# Estimates from a network trained on simulations for possibly hypothetical materials

- Hf1 Y1 Zn1 [P63/mmc]: ML-PBEsol estimated band gap 0.00 eV
- Zn16IrSi15O48 [P1]: ML-r2SCAN estimated band gap 1.06 eV
- Gd2 O10 Tb4 [Cm]: ML-r2SCAN+rVV10 (remark: 4f levels left out) estimated band gap 3.93 eV
- Al2 O5 Zr1 [Pnnm]: ML-r2SCAN estimated band gap 4.50 eV